Surrogate-model predictions

{"compound": "hexagonal NbSi₂ (0001) grown on cubic PbF₂ (111)", "method": "ML-estimated r²SCAN+rVV10", "remark": "this method failed a lab check: work of separation", "W_sep [J m⁻²]": 1.14}
{"compound": "ZrSi₂ (001) with an Al₃Sc (111) overlayer", "method": "ML-estimated r²SCAN+rVV10", "remark": "this method has passed no lab check, and failed one on pairs that react", "W_sep [J m⁻²]": 2.32}
{"compound": "R-3m PtTe(0001) on F-43m BAs(111)B", "method": "ML-estimated r²SCAN+rVV10", "remark": "this method failed a lab check: work of separation", "W_sep [J m⁻²]": 0.96}
{"compound": "Fd-3m LuIr2(111) on P-3m1 SiTe2(0001)", "method": "ML-estimated r²SCAN+rVV10", "W_sep [J m⁻²]": 2.32}
{"compound": "trigonal BeF₂ (101̄0) grown on tetragonal Sr₂TiO₄ (110)", "method": "ML-estimated r²SCAN+rVV10", "W_sep [J m⁻²]": 1.49}
{"compound": "scheelite-type CaWO₄ (001) grown on orthorhombic BaNb₂O₆ (010)", "method": "ML-estimated r²SCAN+rVV10", "W_sep [J m⁻²]": 0.64}
{"compound": "body-centered cubic Nb (110) grown on MAX-phase Zr₂InN (101̄0)", "method": "ML-estimated r²SCAN+rVV10", "W_sep [J m⁻²]": 2.01}
{"compound": "trigonal MgO₂H₂ (0001) grown on monoclinic Nb₂O₅ (100)", "method": "ML-estimated r²SCAN+rVV10", "W_sep [J m⁻²]": 0.49}